These calculated values have been blurred a little, so none is exact

approximate HSE06 predicts that the first-neighbour pair formed by a single N atom replacing O and a single H interstitial in InGaZnO4 in P2/m (an ordered alloy) has a binding energy evaluated at the conduction band's bottom of 1.44 eV.

approximate HSE06 gives a nearest-neighbor pair of a missing Al atom and N at an O site in rhombohedral LaAlO3 a binding energy for N_O(0) + v_Al(-3) → N_O–v_Al(-3) of 0.02 eV.

approximate HSE06 predicts that sodium migration by the vacancy mechanism in BeO in P63mc (wurtzite, on Be's site, paired with a vacancy of Be, charge -3) (remark: The guest and the vacancy have formal charges of one sign, so they may repel, and be kept together only by the definition) has a hopping barrier for long-range diffusion (within the (0 0 1) plane) of 1.74 eV.

approximate HSE06 gives substitutional aluminum on the silicon sublattice next to a Na_i interstitial in α-quartz SiO2 in P3221 a charge-neutral pair binding energy of 7.21 eV.

approximate HSE06 predicts that C on the As sublattice in the first coordination shell of C substituting for As in cubic BAs has a binding energy for C_As(-1) + C_As(-1) → C_As–C_As(-2) of -0.62 eV.

approximate HSE06 predicts that In atom at an interstitial site with charge +1 in zinc-blende CdTe has a hopping barrier for long-range diffusion (in all three dimensions) of 0.68 eV.

approximate HSE06 predicts that a complex of sulfur replacing a nitrogen atom and the gallium vacancy in α-GaN (remark: S_N–v_Ga can rearrange into a lower defect) has a position of the 0/-1 level above the VBM of 1.75 eV.

approximate HSE06 predicts that Sn_Ga bound to a nearest-neighbour Ga vacancy carrying total charge -2 in GaP in F-43m (zinc-blende) has a diffusion barrier (in all three dimensions) of 2.07 eV.

approximate r2SCAN predicts that W atom at an interstitial site [+1] in ZnSe in F-43m (zinc-blende, unpaired electrons: 1) (remark: The search reached its limit of time before it had tried every likely hop, so a lower path is likelier than usual; If the spin changes on the way, to 3 unpaired electrons, the barrier in r2SCAN could be as low as 0.72 eV) has a migration barrier (in all three dimensions) of 1.53 eV.

approximate HSE06 predicts that the Al_Hf-Ca_Hf complex in monoclinic HfO2 (remark: the host may rearrange around Al_Hf–Ca_Hf(0); the host may rearrange around Al_Hf–Ca_Hf(-1)) has a transition level for 0/-1 relative to the VBM of 0.63 eV.

approximate HSE06 predicts that N(i)^+3 in LiTaO3 (rhombohedral) has an activation energy for migration (within the (0 0 1) plane) of 0.74 eV.

approximate HSE06 gives a Nb atom occupying a Zr site beside Cl substituting for O in m-ZrO2 a location of ε(+1/0) above the valence band edge of 3.07 eV.

approximate HSE06 predicts that Hf_In + V_In complex carrying total charge -2 in InP (zinc-blende) has a kinetic barrier to long-range diffusion (in all three dimensions) of 1.78 eV.

approximate HSE06 predicts that substitutional Zn on the Si site immediately neighbouring an extra Co atom between lattice sites in silicon has a defect-pair binding energy for Zn_Si(-2) + Co_i(+1) → Zn_Si–Co_i(-1) of 0.91 eV.

approximate HSE06 predicts that Sc on Hf's site next to Sr on Hf's site in Hf0.5Zr0.5O2 in hafnia's polar orthorhombic form, with Hf and Zr in alternate (001) planes has a stabilization energy of the pair in Sc_Hf(-1) + Sr_Hf(-2) → Sc_Hf–Sr_Hf(-3) of -0.22 eV.

approximate r2SCAN predicts that interstitial O, q = 0 in C in Fd-3m (diamond-cubic) has a migration energy (in all three dimensions) of 2.82 eV.

approximate HSE06 gives Be on Al's site next to a vacancy of Al in wurtzite AlN (remark: Be_Al–v_Al can rearrange into a lower defect; v_Al can rearrange into a lower defect) a binding energy associated with Be_Al(-1) + v_Al(0) → Be_Al–v_Al(-1) of 0.2 eV.

approximate HSE06 gives the N_B-Si_B pair in h-BN a binding energy of the complex formed via N_B(+1) + Si_B(+1) → N_B–Si_B(+2) of -0.84 eV.

approximate r2SCAN predicts that the N_O–V_O complex with charge -1 in La2O3 (hexagonal) (remark: At the highest saddle the closed shell isn't the lowest electronic state) has a diffusion barrier (within the (0 0 1) plane) of 1.97 eV.

approximate HSE06 predicts that a complex of the N vacancy and a Si vacancy in Si2N2O in Cmc21 (remark: v_N–v_Si(-2) can rearrange into a lower defect; v_N–v_Si can rearrange into a lower defect; v_N(0) can rearrange into a lower defect; v_N can rearrange into a lower defect; the host may rearrange around v_Si(-2); v_Si can rearrange into a lower defect) has a binding energy (positive if they attract) (v_N(0) + v_Si(-2) → v_N–v_Si(-2)) of 4.99 eV.

approximate HSE06 gives the Mg_Al substitutional defect as a nearest neighbour of the N_O substitutional defect in theta-Al2O3 in C2/m a transition level above valence band (+2/+1) of 0.87 eV.

approximate HSE06 gives substitutional F on the C site and substitutional Be on the Si site side by side in 4H-SiC a reaction energy gain for Be_Si(-2) + F_C(+1) → Be_Si–F_C(-1) of 2.36 eV.

approximate HSE06 gives the nearest-neighbour pair of the C-on-Si substitution and B on the Si sublattice in β-Si3N4 a binding energy of the neutral pair of -0.19 eV.

approximate HSE06 gives the P_Ge substitutional defect next to P at a site normally held by Ge in germanium a ε(+2/+1) above the valence band maximum of 0.01 eV.